Estimates from a network trained on simulations for real and hypothetical materials (not calculations):

Calculations on Va_S⁰ in monoclinic FeSO3·3H2O (P2_1/c, #14) (in the sulfur-rich limit) with ML-DFT-r2SCAN yield an E_f of 1.7 eV.
With ML-DFT-r2SCAN, we obtain for Va_O⁰ in tetragonal GeAl2O4 (P4_2/mbc, #135) (in the oxygen-rich limit) an E_f of 6.0 eV.
Calculations on Va_Fr⁰ in triclinic Fr10Si2Sn3As10 (P-1, #2) (in the francium-rich limit) with ML-r2SCAN+rVV10 yield an E_f of 2.1 eV.
Calculations on a neutral H vacancy in C8H8NaN6O2 (P21/c) (H-rich) with ML-r2SCAN+rVV10 yield an E_f of 2.2 eV.
With ML-DFT-r2SCAN, we obtain for Va_Be⁰ in triclinic Cu2BeGeS4 (P-1, #2) (in the beryllium-rich limit) an E_f of 2.5 eV.
Calculations on Va_Sn⁰ in monoclinic LaPd2Sn2 (P2_1/m, #11) (in the tin-rich limit) with ML-DFT-r2SCAN yield an E_f of 1.8 eV.
Calculations on a neutral O vacancy in Sr2Li3NiO6 (Pmmn) (O-rich) with ML-DFT-r2SCAN yield an E_f of 0.9 eV.
Calculations on Va_Sn⁰ in hexagonal SnPdGe (P-62m, #189) (in the tin-rich limit) with ML-DFT-r2SCAN yield an E_f of 0.4 eV.
Calculations on Va_Re⁰ in orthorhombic Ti2ReSi6 (C222, #21) (in the rhenium-rich limit) with ML-DFT-r2SCAN yield an E_f of 3.1 eV.
With ML-DFT-r2SCAN, we obtain for Va_Y⁰ in triclinic Y3HfO(OH)11 (P1, #1) (in the yttrium-rich limit) an E_f of 13.2 eV.
Calculations on a neutral S vacancy in PbIn2S4 (Cmcm) (S-rich) with ML-r2SCAN+rVV10 yield an E_f of 2.0 eV.
With ML-r2SCAN+rVV10, we obtain for Va_Cu⁰ in monoclinic Cu2Al2TeSe3 (C2, #5) (in the copper-rich limit) an E_f of 0.2 eV.
Calculations on Va_Au⁰ in tetragonal Pd2Pt2Cu5Au11 (P4/mmm, #123) (in the gold-rich limit) with ML-DFT-r2SCAN yield an E_f of 0.7 eV.
Calculations on Va_O⁰ in trigonal LaBi2O6 (P321, #150) (in the oxygen-rich limit) with ML-DFT-r2SCAN yield an E_f of 0.9 eV.
With ML-r2SCAN0, we obtain for Va_S⁰ in orthorhombic Zr2S(VS4)2 (Cmce, #64) (in the sulfur-rich limit) an E_f of 0.9 eV.
Calculations on Va_Ga⁰ in trigonal Sr2Au12Ga7 (P-3, #147) (in the gallium-rich limit) with ML-DFT-r2SCAN yield an E_f of 0.7 eV.
Calculations on Va_O⁰ in hexagonal AlRhO2 (P6_3/mmc, #194) (in the oxygen-rich limit) with ML-DFT-r2SCAN yield an E_f of 5.1 eV.
With ML-DFT-r2SCAN, we obtain for Va_S⁰ in rhombohedral Sr5As2S2 (R-3m, #166) (in the sulfur-rich limit) an E_f of 5.3 eV.
Calculations on Va_Ni⁰ in hexagonal NiTl (P6/mmm, #191) (in the nickel-rich limit) with ML-DFT-r2SCAN yield an E_f of 0.2 eV.
Calculations on a neutral O vacancy in PbBiCrTiO6 (R3) (O-rich) with ML-r2SCAN+U yield an E_f of 4.5 eV.
Calculations on Va_Al⁰ in cubic AlMg3 (Pm-3m, #221) (in the aluminum-rich limit) with ML-DFT-r2SCAN yield an E_f of 0.9 eV.
With ML-DFT-r2SCAN, we obtain for Va_O⁰ in triclinic Cr3TeMoSe3O24 (P-1, #2) (in the oxygen-rich limit) an E_f of 0.5 eV.
Calculations on Va_Hf⁰ in orthorhombic PdHf3O8 (Immm, #71) (in the hafnium-rich limit) with ML-DFT-r2SCAN yield an E_f of 15.1 eV.
Calculations on Va_Te⁰ in orthorhombic Cs2NdScTe4 (Pmma, #51) (in the tellurium-rich limit) with ML-DFT-r2SCAN yield an E_f of 3.8 eV.